formula  space group  system  method  remark  result
C11H9F3N2S3  P-1  -  ML-r2SCAN+rVV10  -  hole effective mass 6.9 m_0
CdTe(110)/ScNi interface  -  -  ML-DFT-r2SCAN  -  interface energy E_int -0.16 J m⁻²
RbMo3Br7(111)  No. 9  from the bulk band edges  ML-r2SCAN+U+rVV10  -  ionisation energy 5.95 eV
Sr2TaO3N(100)  No. 63  from the bulk band edges  ML-DFT-r2SCAN  -  ionisation energy 2.74 eV
Y2NiIrIn4  No. 38  -  ML-DFT-r2SCAN  -  bulk elastic modulus 96 GPa
CuF3  R-3c  -  ML-DFT-r2SCAN  without LO-TO splitting  highest optical phonon frequency at Γ 563 cm^-1
Mg2PdAu  P4/mmm  -  ML-DFT-r2SCAN  -  estimated energy gap 0.00 eV
FeSi2(110)/CuFeO2(01-12)  -  -  ML-r2SCAN+rVV10  this method failed a lab check  work of separation (WoS) 1.97 J m⁻²
DyLuTe3  No. 61  -  ML-r2SCAN+rVV10  -  bulk elastic modulus 51.2 GPa
Os(0001)/1L-PdS2  -  -  ML-r2SCAN+rVV10 with HSE06 band edges  this method failed a lab check  barrier height ΦBn 0.80 eV
PbTiO3/AgTaxNb1−xO3 (x = 0.5) heterojunction (substrate: LaAl0.75Sc0.25O3(001))  -  -  an ML model of a dielectric-dependent hybrid with spin–orbit coupling  this method failed a lab check  hole barrier from PbTiO3 into AgTa0.5Nb0.5O3 0.37 eV
K2NaLiY4F16  No. 4  -  ML-DFT-HSE06  -  estimated energy gap 9.33 eV